Estimated by a model fitted to DFT

Within ML-r²SCAN+rVV10, cubic Fe(110) covered by cubic BaNbO3(110) is found to have a work of separation W_sep of 2.05 J m-2.

Within ML-r²SCAN+rVV10, I4/mcm TiSb2(101) on P-3m1 MgBr2(0001) (remark: this method failed a lab check: work of separation) is found to have a work of separation W_sep of 0.23 J m-2.

Within ML-r²SCAN+rVV10, hexagonal GaS(0001) covered by palmierite-type Sr3V2O8(01-12) is found to have a work of separation W_sep of 0.26 J m-2.

Within ML-r²SCAN+rVV10, Pnma GeS(100) on F-43m CuI(100) is found to have a work of separation W_sep of 0.38 J m-2.

CsCl-type VTc(100) covered by tetragonal Ti4O5(100) was studied in ML-r²SCAN+rVV10, where its work of separation W_sep equals 4.06 J m-2.

P6222 NbGe2(0001) on C2/m Pt3Si(11-1) was studied in ML-r²SCAN+rVV10, where its work of separation W_sep equals 3.3 J m-2.

CrSi2-type NbGe2(0001) covered by hexagonal TaSi2(0001) was studied in ML-r²SCAN+rVV10, where its work of separation W_sep equals 4.8 J m-2.

Within ML-r²SCAN+rVV10, tetragonal Bi2O2Se(112) covered by hexagonal Cd(0001) (remark: this method failed a lab check: work of separation) is found to have a work of separation W_sep of 0.68 J m-2.

Ce(111) on B-ended VB2(0001) (aluminium diboride structure) was studied in ML-r²SCAN+rVV10 (remark: this method has passed no lab check, and failed one on pairs that react), where its work of separation W_sep equals 4.48 J m-2.

orthorhombic Nb5B6(010) covered by orthorhombic NbB(010) was studied in ML-r²SCAN+rVV10, where its work of separation W_sep equals 7.41 J m-2.

cubic antiperovskite Na3OCl(100) covered by cubic CoSi2(111) was studied in ML-r²SCAN+rVV10 (remark: this method failed a lab check: work of separation), where its work of separation W_sep equals 1.62 J m-2.

tetragonal Bi2O2Se(112) covered by cubic CeO2(111) was studied in ML-r²SCAN+rVV10, where its work of separation W_sep equals 0.65 J m-2.

P63/mmc InSe(0001) on P3121 Te(10-10) was studied in ML-r²SCAN+rVV10, where its work of separation W_sep equals 0.24 J m-2.

SiO2(100) [I-42d] covered by hexagonal MoP(10-11) was studied in ML-r²SCAN+rVV10 (remark: this method failed a lab check: work of separation), where its work of separation W_sep equals 2.08 J m-2.

Within ML-r²SCAN+rVV10, tetragonal InGaP2(100) [zincblende (110)] covered by cubic NaCl(100) is found to have a work of separation W_sep of 0.36 J m-2.

Pm-3m TbZn(100) on Pnma ZrPtGe(100) was studied in ML-r²SCAN+rVV10, where its work of separation W_sep equals 3.38 J m-2.

Within ML-r²SCAN+rVV10, orthorhombic ZrSi(010) covered by hexagonal NbN(10-11) is found to have a work of separation W_sep of 3.37 J m-2.

Within ML-r²SCAN+rVV10, Pnma Ru2Si(010) on Immm CsS(101) (remark: this method failed a lab check: work of separation) is found to have a work of separation W_sep of 1.22 J m-2.

Within ML-r²SCAN+rVV10, orthorhombic CaSO4(010) covered by cubic TaN(100) (remark: this method failed a lab check: work of separation) is found to have a work of separation W_sep of 0.95 J m-2.

rhombohedral Bi(0001) covered by Cu3Au-type HfIr3(100) was studied in ML-r²SCAN+rVV10, where its work of separation W_sep equals 2.72 J m-2.

Within ML-r²SCAN+rVV10, monoclinic ZnSiO3(110) covered by hexagonal YCu5(10-10) (remark: this method failed a lab check: work of separation) is found to have a work of separation W_sep of 2.15 J m-2.

Within ML-r²SCAN+rVV10, orthorhombic Cu2SnTe3(121) covered by cubic TiW(110) [bcc (110)] is found to have a work of separation W_sep of 2.57 J m-2.

hexagonal AlN(10-10) covered by wurtz-stannite Cu2MgSiSe4(110) was studied in ML-r²SCAN+rVV10, where its work of separation W_sep equals 0.95 J m-2.

Within ML-r²SCAN+rVV10, I4/mmm TaNi2(001) on Pm-3m TmMg(110) is found to have a work of separation W_sep of 3.86 J m-2.